Machine-learning estimates, not calculations

Calculations on lithium at the germanium position paired with aluminum at the germanium position in α-quartz germania (P3_121) with ML-predicted HSE06 yield a complex binding energy for Al_Ge^-1 + Li_Ge^+1 ⇌ (Al_Ge-Li_Ge)^0 (energy released on pairing) of 1.73 eV.

Calculations on an interstitial fluorine atom paired with zinc at the zirconium position in monoclinic ordered Hf0.5Zr0.5O2 (Pc) (ordered alloy) with surrogate HSE06 yield a complex binding energy for Zn_Zr^0 + F_i^0 ⇌ (Zn_Zr-F_i)^0 (energy released on pairing) of 1.16 eV.

With estimated HSE06, we obtain for diffusion of the In_Hf-Vac_Hf complex in monoclinic hafnia (HfO2) (P2_1/c) (monoclinic, q=-5) a migration barrier of 2.36 eV.

Calculations on diffusion of the Mo_In-Vac_In complex in cubic indium phosphide (InP) (F-43m) (zinc-blende, q=-2) with ML-predicted r2SCAN yield a migration barrier of 1.96 eV.

Calculations on an aluminum vacancy defect paired with cadmium at the aluminum position in wurtzite aluminum nitride (P6_3mc) with estimated HSE06 (remark: shallow levels aren't counted) yield a (-1/-2) CTL above the VBM of 2.36 eV.

With ML-predicted HSE06, we obtain for an interstitial manganese atom paired with sulfur at the oxygen position in cubic yttria (Ia-3) (remark: shallow levels aren't counted) a (+2/+1) CTL below the CBM of 3 eV.

Calculations on antimony diffusing interstitially in cubic silicon (Si) (Fd-3m) (diamond-cubic, q=-1) with ML-estimated r2SCAN yield a migration barrier of 0.86 eV.

With ML-predicted HSE06, we obtain for tin at the aluminum position paired with carbon at the oxygen position in theta-aluminum oxide (C2/m) (remark: shallow levels aren't counted) a (+4/+3) CTL above the VBM of 0.93 eV.

With estimated HSE06, we obtain for an interstitial beryllium atom paired with barium at the gallium position in hexagonal gallium nitride (remark: shallow levels aren't counted) a (+2/+1) CTL above the VBM of 0.19 eV.

Calculations on gallium diffusing interstitially in tetragonal zirconium silicate (ZrSiO4) (I4_1/amd) (zircon-type, q=+1) with ML-predicted r2SCAN yield a migration barrier of 0.23 eV.

Calculations on Hf migration by the vacancy mechanism in YOF (R-3m) (rhombohedral, on Y's site, paired with a vacancy of Y, charge -2) with ML-r2SCAN yield a migration barrier of 3.34 eV.

Calculations on an interstitial iron atom paired with strontium at the carbon position in β-silicon carbide with ML-estimated HSE06 yield a complex binding energy for Sr_C^+1 + Fe_i^+1 ⇌ (Sr_C-Fe_i)^+2 (energy released on pairing) of 1.22 eV.